Estimates from a network trained on simulations for materials that may not exist (not first-principles results):

ML-HSE06 run on ZnC3N4H5S (P2_1/c) finished: estimated least direct gap = 5.55 eV
ML-HSE06 run on As2Ge2S7 (P2_1/c) finished: estimated least direct gap = 3.13 eV